These notes report only estimates from a machine-learned model of what the named methods would give, not calculations or measurements. Some random noise has been added.

Estimated r2SCAN | interstitial W where Hf2Si meets Ge(001) (remark: an idealized interface) | minimum segregation energy (interface minus semiconductor interior, at the most favourable site) | -3.3 eV
Based on estimated HSE06, the neutral binding energy (referenced to the two isolated neutral defects, positive if pairing is favoured) for one Ga atom in place of a host Al atom and Cl substituting for O side by side in α-Al2O3 is estimated at 1.2 eV.
Estimated HSE06 predicts the binding energy (neutral pair relative to its separate neutral parts, positive if bound) for the Sc_Sr substitutional defect immediately neighbouring a vacancy left by a missing Ti atom in SrTiO3 (I4/mcm) to be 3.8 eV.
For one Ba atom in place of a host Al atom with the Cu_i defect as its nearest neighbour in Al2O3 (C2/m), the neutral binding energy (referenced to the two isolated neutral defects, positive if pairing is favoured) at the estimated HSE06 level of theory is about 5.5 eV.
With exchange and correlation described by estimated r2SCAN, the work of separation (relaxed, with the impurity staying on whichever surface gives the lower energy) for Ir(001) on Ga2O3(100) (β-gallia structure) with an amount of Ti equivalent to 2/3 ML between them (remark: not checked against measurements) is 2.0 J/m2.
Property: pair binding energy; system: Br substituting for O with vanadium at a site normally held by Sc as its nearest neighbour in Sc2O3 (Ia-3) (remark: all defects neutral); estimated HSE06 value: 0.32 eV.
[estimated r2SCAN] The bulk-to-interface transfer energy (dopant energy at the best interface site minus that in the semiconductor) for a single Pt interstitial at the interface that Si(111) forms with Os (hcp) (remark: an idealized interface) is -1.15 eV.
For the neutral-pair binding energy (positive when the pair is more stable than its separate neutral parts) of the nearest-neighbour configuration of interstitial Au and substitutional Ge on the Sc site in Sc2O3 (Ia-3), estimated HSE06 yields about 3.4 eV.
The cluster binding energy (isolated neutral vacancy and dopants minus the neutral cluster) that estimated HSE06 assigns to the vacancy-centred Bi2CV cluster in silicon is 4.28 eV.
For the interfacial dopant segregation energy of substitutional P at the plane of contact between V3Ge (relaxed from COD 1538974) and Si(001) (remark: an idealized interface), estimated r2SCAN yields about -1.2 eV.
If estimated r2SCAN is used for the Mg(0001)/bixbyite-type Sc2O3(110) interface after the addition of C at 5.1 atoms per nm² (remark: not checked against measurements), the resulting relaxed work of separation (impurity left on the energetically preferred surface) is 0.43 J/m2.
Turning to the 1NN complex of an extra Ag atom between lattice sites with a single Al atom replacing Ge in germanium (remark: all defects neutral), the estimated HSE06 pair binding energy amounts to 1.3 eV.
The short answer is that the estimated HSE06 defect-pair binding energy for a single N atom replacing O as a nearest neighbour of one Ni atom in place of a host Al atom in Al2O3 (C2/m) (remark: all defects neutral) is about 1.4 eV.
Within the estimated HSE06 approximation, the neutral-pair binding energy (positive when the pair is more stable than its separate neutral parts) for an empty O lattice site directly beside C at a site normally held by Zn in wurtzite ZnO takes the value 0.7 eV.
Our estimated HSE06 estimate of the binding energy (separated minus paired, all defects neutral) for Zn substituting for Si adjacent to O substituting for Si in SiGe (F-43m) is about 1.52 eV.
For the segregation energy per atom (most stable interface position minus a position inside the semiconductor) for the Se-on-Si substitution at the interface between VN and Si(001) (remark: an idealized interface), the estimated r2SCAN value is -2.35 eV.
Applied to SiGe, ordered as zinc blende (the real alloy is random) containing one Ga atom in place of a host Si atom and Fe on the Si sublattice as nearest neighbours, estimated HSE06 gives the pair binding energy (energy of the isolated neutral defects minus that of the neutral pair) as 0.5 eV.
The entry for one Ca atom in place of a host Mo atom immediately neighbouring a single Mo vacancy in monolayer MoSe2 records the estimated HSE06 pair binding energy (neutral charge states, negative if unbound) as about 1.06 eV.
